Properties predicted by machine learning for known or invented materials (not calculations)

We ran ML-r²SCAN on orthorhombic CsLuFeS<sub>3</sub> (Cmcm, #63) and found that its clamped-ion permittivity ε<sub>∞</sub> computed with the r2SCAN functional is 5.79.